Crystal; Theory; Remark; Estimated band gap (tail states included) [eV]
a-SiTiOx (Si:Ti = 66:34); ML-HSE06; a learned potential made the glass; 4.75
a-Si–La–Y–O–N (17.2 at.% Si, 15.7 at.% La, 4.5 at.% Y, 58.2 at.% O and 4.4 at.% N); ML-HSE06; a learned potential made the glass; 5.00